Approximate values from a learned model:

formula  method  remark  formation energy [eV atom⁻¹]
non-crystalline titanium-gallium-tellurium (10 at.% Ti, 9 at.% Ga and 81 at.% Te)  ML-r2SCAN+rVV10  a learned potential made the glass  -0.13